compound, symmetry, theory, Fermi velocity v_F (rms) [×10⁵ m/s]
RhAg₅Y₆, Cmmm, ML-r²SCAN, 5.1
La2Cu3Ga, Fmmm, ML-r²SCAN, 3.7
InMg₅, Cmmm, ML-r²SCAN, 11
Mg5ZnAl2, I4/mmm, ML-r²SCAN, 11